Within ML-r²SCANh, barium gallium oxide (BaGa₄O₇) (P6̄2c) is found to have a static dielectric constant of 11.0.